A fitted model's guesses for materials that may not exist (not calculations)

When the Ba₀.₅Pb₀.₅Hf₀.₇₅Ti₀.₂₅O₃–KNbO₃ heterointerface on LaLu₀.₇₅Y₀.₂₅O₃(001) is calculated with an ML model of a dielectric-dependent hybrid + SOC (remark: this method failed a lab check), the ΔEv (Ba₀.₅Pb₀.₅Hf₀.₇₅Ti₀.₂₅O₃ relative to KNbO₃) is 0.15 eV.
When La0.5Y0.5ScO3/CaZrO3 on KTaO3(001) is calculated with an ML model of a dielectric-dependent hybrid + SOC (remark: this method failed a lab check), the ΔEv (La₀.₅Y₀.₅ScO₃ relative to CaZrO₃) is 0.52 eV.
We ran an ML model of a dielectric-dependent hybrid + SOC on the PbHfO₃–NaSbO₃ heterointerface on SrSnO₃(001) (remark: this method failed a lab check) and found that its ΔEv (PbHfO₃ relative to NaSbO₃) is 1.35 eV.
When the β-(In₀.₁₂₅Ga₀.₈₇₅)₂O₃–β-Al₀.₂₅In₀.₂₅Ga₁.₅O₃ heterointerface on β-Al₀.₅Ga₁.₅O₃(001) is calculated with an ML model of a dielectric-dependent hybrid + SOC (remark: this method failed a lab check), the ΔEv (β-In₀.₂₅Ga₁.₇₅O₃ relative to β-Al₀.₂₅In₀.₂₅Ga₁.₅O₃) is 0.00 eV.